Output of a DFT surrogate for possibly hypothetical materials.

With ML-r2SCAN+rVV10, we obtain for BaY₂S₄(100) surface (Pnma, No. 62) an ionization potential of 4.64 eV.

With ML-r2SCAN+rVV10, we obtain for monolayer SnO on NiTe2 a unrelaxed work of separation of 0.26 J/m².

With ML-r2SCAN, we obtain for Sc₂Al₇Si₅(112) surface (P4₂/mmc, No. 131) a surface energy of 0.94 J/m2.

Calculations on germanium-antimony-selenium-sulfur glass (9 at.% Ge, 26 at.% Sb, 59 at.% Se and 6 at.% S) with ML-r2SCAN (remark: a learned potential made the glass) yield a static dielectric constant of 18.1.

With ML-r2SCAN on a learned potential's paths, we obtain for In migration by the vacancy mechanism in Li2In3SbO8 (R-3m) (charge: 2, path: the easiest) a migration barrier of 1.40 eV.

With ML-r2SCAN with HSE06 band edges, we obtain for a lithium interstitial in Ca(N₃)₂ (calcium azide) (Fddd, No. 70) (remark: further charges may be stable) a transition level above valence band (+1/0) of 3.78 eV.

With ML-r2SCAN with HSE06 band edges, we obtain for Zr on Sc's site in ScAl7N8 (Cm) (in the growth that favours it most) (remark: further charges may be stable) a formation energy with Fermi level in mid gap of 0.28 eV.

Calculations on Ba2CaTi6InAg2Pd6 (I4mm) with ML-r2SCAN yield a predicted band gap of 0.00 eV.